According to ML-r2SCAN shifted to the HSE06 gap, tetragonal CdNa2F4 in #141 has a refractive index at 589 nm of 1.4. At the ML-r2SCAN meta-GGA level, cubic Ge6CuAu in #200 shows a colour CIELAB (L*) of 86.